Machine-learning estimates, not calculations

Crystal; Functional; Remark; Result
Tc (10-10) (P63/mmc) with a Pt2Ge3 (100) (Pnma) overlayer; ML-estimated r²SCAN+rVV10; -; separation work 3.5 J/m2
Ir (111) (Fm-3m) with a ScAl3 (111) (Pm-3m) overlayer; ML-estimated r²SCAN+rVV10; -; separation work 4.8 J/m2
CuZn (110) on a NaF (001) (rock salt structure) substrate; ML-estimated r²SCAN+rVV10; this method failed a lab check: a work of adhesion's change between two substrates; ideal work of separation (W_sep) 0.4 J/m2
ThO2 (110) (Fm-3m) with a PbZrO3 (001) (Pbam) overlayer; ML-estimated r²SCAN+rVV10; -; separation work 1.5 J/m2
CdSe (10-10) (P63mc) with a TlInTe2 (100) (I4/mcm) overlayer; ML-estimated r²SCAN+rVV10; -; separation work 0.3 J/m2
Ba3As2O8 (0001) (R-3m) with a NiS (11-20) (R3m) overlayer; ML-estimated r²SCAN+rVV10; this method failed a lab check: work of separation; separation work 0.4 J/m2
Zn2SnO4 (010) (Imma) [spinel (110)] with a TiN (100) (Fm-3m) overlayer; ML-estimated r²SCAN+rVV10; this method failed a lab check: work of separation; separation work 2.6 J/m2
As2Te3 (001) (C2/m) with a Ru (10-11) (P63/mmc) overlayer; ML-estimated r²SCAN+rVV10; this method failed a lab check: work of separation; separation work 2.8 J/m2
Ba2MgWO6 (100) (Fm-3m) with a BaZnOS (010) (Cmcm) overlayer; ML-estimated r²SCAN+rVV10; -; separation work 0.7 J/m2
K2MgH4 (001) (I4/mmm) with a MoC (10-10) (P-6m2) overlayer; ML-estimated r²SCAN+rVV10; this method failed a lab check: work of separation; separation work 0.7 J/m2
TaN (10-11) (P-6m2) with a LaRh (111) (Cmcm) overlayer; ML-estimated r²SCAN+rVV10; -; separation work 3.1 J/m2
TbMg (100) (Pm-3m) with an Ir2P (111) (Fm-3m) overlayer; ML-estimated r²SCAN+rVV10; -; separation work 3.9 J/m2
P4/nmm BiOCl(001) on Pnma ThSe2(100); ML-estimated r²SCAN+rVV10; -; separation work 0.3 J/m2
SrF2 (111) (Fm-3m) with a MoO3 (100) (Pnma) overlayer; ML-estimated r²SCAN+rVV10; -; separation work 0.3 J/m2
P4/nmm AgLaOS(102) on P-3m1 CaMg2Sb2(0001); ML-estimated r²SCAN+rVV10; -; separation work 1.1 J/m2
PbS (110) (Fm-3m) with a ThN (110) (Fm-3m) overlayer; ML-estimated r²SCAN+rVV10; this method failed a lab check: work of separation; separation work 1.7 J/m2